{"compound": "Bi2MoO6(100) on PbSe(100), lattice match 2", "method": "ML-r²SCAN+rVV10", "remark": "this method failed a lab check", "work of separation (WoS) [J/m²]": 0.5}
{"compound": "Sr3V2O8(0001) on PdS2(001)", "method": "ML-r²SCAN+rVV10", "remark": "this method failed a lab check", "work of separation (WoS) [J/m²]": 0.4}
{"compound": "XeF4(10-2) on Pd3Sn(111)", "method": "ML-r²SCAN+rVV10", "remark": "this method failed a lab check", "work of separation (WoS) [J/m²]": 1.7}
{"compound": "LaZn(110) on Ti5Al2C3(0001)", "method": "ML-r²SCAN+rVV10", "remark": "this method failed a lab check", "work of separation (WoS) [J/m²]": 2.9}
{"compound": "LiPb(01-12) on WSi2(110)", "method": "ML-r²SCAN+rVV10", "remark": "this method failed a lab check", "work of separation (WoS) [J/m²]": 1.7}
{"compound": "CuInO2(11-20) on Ba2OTe(001)", "method": "ML-r²SCAN+rVV10", "remark": "this method failed a lab check", "work of separation (WoS) [J/m²]": 0.8}
{"compound": "NbAs(001) on Ru(10-10)", "method": "ML-r²SCAN+rVV10", "remark": "this method failed a lab check", "work of separation (WoS) [J/m²]": 5.3}
{"compound": "Au2O3(010) on ZrB2(10-11)", "method": "ML-r²SCAN+rVV10", "remark": "this method failed a lab check", "work of separation (WoS) [J/m²]": 5.1}
{"compound": "Zr3Ge(100) on IrO2(100)", "method": "ML-r²SCAN+rVV10", "remark": "this method failed a lab check", "work of separation (WoS) [J/m²]": 6.2}
{"compound": "Ta(100) on GaAs(100)", "method": "ML-r²SCAN+rVV10", "remark": "this method failed a lab check", "work of separation (WoS) [J/m²]": 3.5}
{"compound": "RuSi(110) on MnTe(10-12)", "method": "ML-r²SCAN+rVV10", "remark": "this method failed a lab check", "work of separation (WoS) [J/m²]": 1.7}
{"compound": "CaSe(100) on GdGaO3(110)", "method": "ML-r²SCAN+rVV10", "remark": "this method failed a lab check", "work of separation (WoS) [J/m²]": 0.9}
{"compound": "cubic C(100) on MoO3(100)", "method": "ML-r²SCAN+rVV10", "remark": "this method failed a lab check", "work of separation (WoS) [J/m²]": 1.5}
{"compound": "Ta(110) on Ta5N6(10-10)", "method": "ML-r²SCAN+rVV10", "remark": "this method failed a lab check", "work of separation (WoS) [J/m²]": 4.7}
{"compound": "LuS(100) on Rh(111), lattice match 3", "method": "ML-r²SCAN+rVV10", "remark": "this method failed a lab check", "work of separation (WoS) [J/m²]": 3.3}
{"compound": "SrF2(111) on Si(111)", "method": "ML-r²SCAN+rVV10", "remark": "this method failed a lab check", "work of separation (WoS) [J/m²]": 0.8}
{"compound": "Fm-3m Fe3Al(110) on Pna21 CdP2(100)", "method": "ML-r²SCAN+rVV10", "remark": "this method failed a lab check", "work of separation (WoS) [J/m²]": 1.8}
{"compound": "TiCoSb(110) on body-centered cubic W(100)", "method": "ML-r²SCAN+rVV10", "remark": "this method failed a lab check", "work of separation (WoS) [J/m²]": 4.2}
{"compound": "P21/m PbTi3O7(100) on Fm-3m CaF2(111)", "method": "ML-r²SCAN+rVV10", "remark": "this method failed a lab check", "work of separation (WoS) [J/m²]": 0.5}
{"compound": "CuMnAs(001) on BaSnO3(100)", "method": "ML-r²SCAN+rVV10", "remark": "this method failed a lab check", "work of separation (WoS) [J/m²]": 2.2}
{"compound": "Fm-3m NbN(100) on Fm-3m ScB12(111)", "method": "ML-r²SCAN+rVV10", "remark": "this method failed a lab check", "work of separation (WoS) [J/m²]": 3.5}
{"compound": "Pb3O4(110) on IrAs3(110)", "method": "ML-r²SCAN+rVV10", "remark": "this method failed a lab check", "work of separation (WoS) [J/m²]": 1.1}
{"compound": "MnIr(110) on cubic GeTe(100)", "method": "ML-r²SCAN+rVV10", "remark": "this method failed a lab check", "work of separation (WoS) [J/m²]": 2.7}
{"compound": "Zr(10-10) on Th(100)", "method": "ML-r²SCAN+rVV10", "remark": "this method failed a lab check", "work of separation (WoS) [J/m²]": 2.9}
{"compound": "LuPd(110) on TiPtGe(100)", "method": "ML-r²SCAN+rVV10", "remark": "this method failed a lab check", "work of separation (WoS) [J/m²]": 2.7}
{"compound": "Ba3Nb2O8(01-12) on SrMg2Bi2(10-11)", "method": "ML-r²SCAN+rVV10", "remark": "this method failed a lab check", "work of separation (WoS) [J/m²]": 0.7}
{"compound": "MgTe2O5(010) on RbF(100)", "method": "ML-r²SCAN+rVV10", "remark": "this method failed a lab check", "work of separation (WoS) [J/m²]": 0.4}
{"compound": "CrO2(100) on BaAg2(121)", "method": "ML-r²SCAN+rVV10", "remark": "this method failed a lab check", "work of separation (WoS) [J/m²]": 2.4}
{"compound": "NdGa2(10-11) on PtS(110), lattice match 3", "method": "ML-r²SCAN+rVV10", "remark": "this method failed a lab check", "work of separation (WoS) [J/m²]": 2.2}
{"compound": "CdP2(100) on Ba4As2O(001)", "method": "ML-r²SCAN+rVV10", "remark": "this method failed a lab check", "work of separation (WoS) [J/m²]": 0.8}
{"compound": "Fm-3m ScS(100) on R-3m Cs2O(10-14)", "method": "ML-r²SCAN+rVV10", "remark": "this method failed a lab check", "work of separation (WoS) [J/m²]": 0.8}
{"compound": "ScPt(110) on Sr3SiO5(101)", "method": "ML-r²SCAN+rVV10", "remark": "this method failed a lab check", "work of separation (WoS) [J/m²]": 1.7}